Source of all values: a machine-learned model estimating the named method's output, not calculations or measurements. Some random noise has been added.

System: an interstitial Ag atom at the interface that Si3Ge(001) forms with amorphous Ga2O3 (remark: an idealized interface; a learned potential made the glass); functional: ML-predicted r2SCAN; bulk-to-interface transfer energy (dopant energy at the best interface site minus that in the semiconductor): -2.31 eV.
Method: ML-predicted r2SCAN; property: segregation energy (energy change on moving the dopant from inside the semiconductor to its most stable interface site); structure: one Bi atom in place of a host Si atom at the plane of contact between amorphous Tb2O3 and Si(001) (remark: an idealized interface; a learned potential made the glass); value: -0.7 eV.
The ML-predicted r2SCAN result for the interfacial segregation energy of Al at a site normally held by Ge at the interface of CuSe2 on Ge(111) (remark: an idealized interface) is -0.7 eV.
The predicted complex binding energy (sum of the two neutral formation energies minus that of the neutral pair) for a complex of Na substituting for Mo and substitutional Cl on the S site at nearest-neighbour separation in bulk 2H-MoS2, using ML-predicted HSE06, is 2.0 eV.
For reference, the ML-predicted r2SCAN+rVV10 relaxed adhesion energy (work per area to split the interface, minimized over which surface keeps the impurity) for the RuAl(110)/α-MoB-type MoB(112) boundary decorated with 3.9 Cr atoms per square nanometre (remark: this method has passed no lab check, and failed one on pairs that react) is 4.0 J/m².
The ML-predicted HSE06 result for the neutral-state binding energy of the S interstitial with an extra Co atom between lattice sites as its nearest neighbour in germanium is about 1.3 eV.
The segregation energy (minimum dopant energy over interface sites minus its energy within the semiconductor) for interstitial Ag at the Tl (hcp)/SiGe(110) interface (remark: an idealized interface), according to ML-predicted r2SCAN, is -2.68 eV.
With ML-predicted r2SCAN, the relaxed work of separation (impurity left on the energetically preferred surface) for a film of CuPd(110) on YF3(001) (β-YF3 structure) with 9.2 atoms/nm² of S at the interface (remark: not checked against measurements) is about 0.1 J/m2.
The ML-predicted r2SCAN work of separation for Ag(111)/NiSi2(111) (fluorite structure) with Mg at 3/4 monolayer coverage between film and substrate (remark: not checked against measurements) is about 1.7 J/m².
